Surrogate-model predictions

Compound	Case	Functional	Pair binding energy for a Fermi level at the conduction band's bottom [eV]
monoclinic HfO2	first-neighbour pair formed by an interstitial N atom and the Li interstitial	ML-HSE06	0.75